## Hf4GeC2 [#63]
ML-r²SCAN results
interband ε2 (1.25 eV): 19.1

## Ga8Pd16Ru21Rh3 [P4mm]
ML-r²SCAN results
interband ε2 (1.25 eV): 57.2

## Ti2V3Sc4 [#164]
ML-r²SCAN results
interband ε2 (1.25 eV): 26.7

## Y2RhIrAl4 [#38]
ML-r²SCAN results
interband ε2 (1.25 eV): 23.7

## Si12Ni16IrPt8Rh3 [#65]
ML-r²SCAN results
interband ε2 (1.25 eV): 32.7

## Sc9NiIrRh5 [#71]
ML-r²SCAN results
interband ε2 (1.25 eV): 26.2

## Sr2Fe2Te [#194]
ML-r2SCAN+rVV10 results
interband ε2 (1.25 eV): 9.5

## Ti5Zn [#189]
ML-r²SCAN results
interband ε2 (1.25 eV): 40.8

## SrMnRuGe2 [#166]
ML-r²SCAN results
interband ε2 (1.25 eV): 17.3

## La2Pd2In [Immm]
ML-r²SCAN results
interband ε2 (1.25 eV): 26.4

## ZrAg2Al4 [#11]
ML-r²SCAN results
interband ε2 (1.25 eV): 32.4

## Y8In9Ni3Ge3Pt [Pmm2]
ML-r²SCAN results
interband ε2 (1.25 eV): 28.3

## LaMg2 [#191]
ML-r²SCAN results
interband ε2 (1.25 eV): 36.4

## BaNGe [#129]
ML-r²SCAN results
interband ε2 (1.25 eV): 3.99

## YIr2Ge3 [#164]
ML-r²SCAN results
interband ε2 (1.25 eV): 19.9

## MgZrInPd9 [#107]
ML-r²SCAN results
interband ε2 (1.25 eV): 25.1